Estimates, from a fitted model

For each compound: ML-estimated band gap [electronvolts]; ML-estimated Young's modulus [GPa]
HgPdSe6Si2 = 1.42 34.5
CrVMo0.12W1.88O8 = 1.19 239
Ag2In2SiTe6 = 1.16 36.9
Y3Te2NO11 = 3.51 135
P2PdRb2Se6 = 1.68 19.6
Sn0.15Te0.4Pb0.6Se0.85 = 0.50 39.2
Al1.4Ga0.6S3 = 3.57 68
Au2Ga4O9 = 2.43 169
Sb2Te2.21Se0.79 = 0.32 48.2
Ni0.2O6P2Sr0.8 = 5.42 84
Al0.9Ga0.1As = 2.25 105
Hg0.8Cd0.2Al4As4Se = 1.93 87
La3AlCuS7 = 2.55 82
Cs0.9Rb0.1WNbO6 = 3.43 119
Fd-3m Al2FeS4 = 1.96 98
Na5ClO6 = 4.59 54
Ag2HfMg2Se5 = 1.53 60
F8Ta3 = 1.56 91
PdSbSm = 0.22 108
Sb0.4Cr1.6Te3 = 0.18 58
Ba0.9Hg0.1Li2SnSe4 = 2.08 41.8
Ca8S3Se12Sn4 = 1.85 45.0
PS8SbSe2 = 2.10 19.6
Zr0.75Hf0.25Se3 = 1.08 56
Lu0.48Dy0.52VO4 = 3.63 141
Br2Ca2MnO2 = 4.15 61
Ag13KP4S19Si = 2.59 37.1
Ba2Sb2Se3O2 = 1.74 48.8
Pnma KLu2Cl7 = 6.65 26.7
Cs2Ge3HgSe8 = 2.17 25.7
CrLaOTe2 = 0.38 74
I6K2NaY = 3.69 16.0